Surrogate-model predictions

| compound | theory | remark | work of separation [J/m²] |
|---|---|---|---|
| Fm-3m Co(110) on Pnma SrHfO3(001) | ML-r2SCAN+rVV10 | this method failed a lab check: work of separation | 1.46 |